Estimates for ideal, clean interfaces

| compound | theory | remark | work of separation [J m⁻²] |
|---|---|---|---|
| SiC(110) [F4̄3m] grown on orthorhombic NdGaO₃(100) | estimated r2SCAN+rVV10 | - | 3.33 |
| TiO₂(101) [I4₁/amd] grown on tetragonal TmOI(001) | estimated r2SCAN+rVV10 | - | 0.22 |
| hexagonal Pt₂B(0001) grown on trigonal SnSe₂(0001) | estimated r2SCAN+rVV10 | this method failed a lab check: work of separation | 1.26 |
| cubic PbF₂(111) grown on orthorhombic KCuO₂(010) | estimated r2SCAN+rVV10 | - | 0.21 |
| P6/mmm YSi2(11-20) on I-42d ZnSnAs2(110) | estimated r2SCAN+rVV10 | this method failed a lab check: work of separation | 0.9 |
| Cu₃Au(111)/ilmenite-type ZnTiO₃(101̄4) | estimated r2SCAN+rVV10 | this method failed a lab check: a work of adhesion's change between two substrates | 0.94 |
| P63/mmc Pm(0001) on P63/mmc Os(0001) | estimated r2SCAN+rVV10 | - | 3.96 |
| AgMg(110) on NaCl(110) (rock salt structure) | estimated r2SCAN+rVV10 | this method failed a lab check: a work of adhesion's change between two substrates | 0.49 |